ML estimates for known or invented materials

crystal & symmetry & case & functional & remark & result \\
\hline
La2MgHfO6 & P21/c & at 300 K & ML-r²SCAN & - & isochoric heat capacity 2.6 MJ/(m³ K) \\
B$_{2}$Na$_{2}$O$_{5}$Ru$_{2}$Zr$_{8}$ & C2/m & - & ML-r²SCAN & - & interband ε2 (5 eV) 6.4 \\
Sr4BiSbO & I4mm & - & ML-r2SCAN+rVV10 and r2SCAN & - & electron Frohlich coupling 1.0 \\
Pb$_{2}$ZrTiO$_{6}$(110) [perovskite (100)] with a WSe$_{2}$(0001) overlayer & - & - & ML-r2SCAN+rVV10 & - & interface dipole -0.3 eV \\
AlGe$_{2}$Se & P$\bar{3}$m1 & - & ML-r2SCAN+rVV10 & - & hole density of states mass 0.8 m_e \\
Ag$_{2}$O$_{4}$W & Fd$\bar{3}$m & - & ML-GGA-PBEsol & - & density 7.7 g/cm³ \\
CGe$_{4}$Hf & Amm2 & - & ML-r²SCAN & - & daylight through a 10 nm film 18 % \\
Ag$_{2}$Sn$_{3}$Te$_{4}$ & C2/m & - & ML-r2SCAN+SOC & - & valence spin splitting 0.0 meV \\
Be$_{3}$Cd$_{4}$S$_{8}$Zn & Pc & - & ML-r2SCAN+rVV10 & - & net magnetic moment 0.00 μB/atom \\
AuBaGa & P$\bar{6}$m2 & - & ML-r²SCAN & - & permittivity at 633 nm (ε1) -8 \\
Ga$_{8}$Ni$_{4}$Y & I4/mmm & - & ML-r²SCAN & - & elastic constant (C11) 235 GPa \\
HHgO$_{2}$ & Pnma & - & ML-r2SCAN+U & - & volume 12 Å³/atom \\
AgV2AsO8 & P-3m1 & (10-12) surface, from the bulk band edges & ML-r²SCAN & - & electron affinity 5.5 eV \\
Al$_{2}$Cu$_{3}$Nb & P4/mmm & - & ML-r²SCAN & - & cohesive energy 4.4 eV/atom \\
TaN(10$\bar{1}$1) [P$\bar{6}$2m] with a ZrB$_{12}$(100) overlayer & - & - & ML-r2SCAN+rVV10 & - & contact potential 0.6 eV \\
B$_{6}$N$_{8}$W & R3m & - & ML-r²SCAN & - & net magnetic moment 0.00 μB/atom \\
Bi$_{2}$Pt$_{4}$Sr$_{3}$ & C2/m & - & ML-r2SCAN+rVV10 & - & interband ε2 (2 eV) 15 \\
ZnGa$_{2}$O$_{4}$(100) with a ZrTe$_{2}$(0001) overlayer, coincidence cell 4 & - & - & ML-r2SCAN+rVV10 & - & shortest distance across 2.4 Å \\
NiBi & P4/nmm & - & ML-r2SCAN+rVV10 & - & highest plasma frequency 6.1 eV \\
Au$_{6}$Cu$_{5}$In & P2/m & - & ML-r²SCAN & - & interband ε2 (0.5 eV) 81 \\
AlBaPd$_{2}$Si & Amm2 & - & ML-r²SCAN & - & states at Fermi level 0.46 per eV per atom \\
Sc5P4S & I4/mmm & - & ML-r2SCAN+rVV10 & - & net magnetic moment 0.00 μB/atom \\
Ag$_{2}$CdSeTe$_{3}$Ti & Cm & at 300 K & ML-r2SCAN+rVV10 & - & lattice thermal conductivity 0.7 W/(m K) \\
Co$_{4}$Fe$_{3}$Si & P4/mmm & - & ML-r²SCAN & - & cohesive energy 5.0 eV/atom \\
NaO & P$\bar{4}$3n & - & ML-r2SCAN shifted to the HSE06 gap & - & onset of direct absorption at 1 per μm 4.5 eV \\
monoclinic BiVO$_{4}$(110) with a ZrSe$_{3}$(001) overlayer & - & - & ML-r2SCAN+rVV10 & - & shortest distance across 3.2 Å \\
Ba$_{5}$PdRh & C2/c & - & ML-r²SCAN & - & transverse sound speed 1.2 km/s \\
Al$_{3}$Ga$_{2}$Ta$_{2}$Zn & P$\bar{4}$m2 & - & ML-r²SCAN & - & width of hyperbolic range 0.00 eV \\
Ti$_{2}$Se(100) contact to Li$_{2}$Te(111) & - & - & ML-r2SCAN+rVV10 with HSE06 band edges & this method failed a lab check & hole barrier 2.1 eV \\
GeNa$_{2}$Te$_{3}$ & P$\bar{1}$ & - & ML-r2SCAN+rVV10 and r2SCAN & - & hole polaron mass 1.1 m_e \\
Mg$_{6}$Ni$_{3}$Pd$_{18}$Ti$_{2}$Zr$_{2}$ & P4/nmm & - & ML-r²SCAN & - & resistivity times mean free path 24 ×10⁻¹⁶ Ω m² \\
amorphous Si43Li32Al16Fe9 oxide & - & - & ML-r2SCAN+rVV10 & a learned potential made the glass & mean coordination of the cations 4.1 \\